Approximate values from a learned model for materials that may not exist

When CdInGaO4 (Cmcm) is calculated with ML-DFT (r2SCAN), the static dielectric constant ε0 is 12.2.

We ran ML-DFT (r2SCAN) on CaBe₂N₂ (P-3m1) and found that its clamped-ion dielectric permittivity ε(∞) is 5.00.